- beta-strontium aluminate (P6$_{3}$, no. 173), Mg at the Al position, at the allowed chemical potentials that minimize its formation energy: ML-r2SCAN with HSE06 band edges (remark: further charges may be stable) formation energy with the Fermi level at midgap 0.85 eV
- glassy Al–Ca–Y–O–N (19.3 at.% Al, 14.9 at.% Ca, 9.6 at.% Y, 52.3 at.% O and 3.9 at.% N): ML-r2SCAN+rVV10 (remark: a learned potential made the glass) formation energy per atom -3.24 eV/atom
- Ta$_{2}$C(10$\bar{1}$0)/AlPO$_{4}$(10$\bar{1}$0): ML-r2SCAN+rVV10 with HSE06 band edges (remark: this method failed a lab check) Schottky barrier Φ$_{n}$ 1.03 eV
- amorphous Ta57Sr34Nb9 oxide: ML-r2SCAN+rVV10 (remark: a learned potential made the glass) mass per unit volume 6.52 g/cm³
- B$_{2}$CCo$_{2}$La (I4/mmm, no. 139): ML-DFT-r2SCAN ρ(300 K) 22.9 μΩ cm
- SnCl4·2H2O (Pbcn): ML-DFT-HSE06 predicted electronic band gap 4.29 eV
- LaNa$_{3}$O$_{9}$Te$_{2}$ (C2/m, no. 12): ML-DFT-r2SCAN G 55 GPa
- RbCl(100)/YCuS$_{2}$(100) interface: ML-r2SCAN+rVV10 with HSE06 band edges band offset VBM(RbCl) − VBM(YCuS$_{2}$) -2.56 eV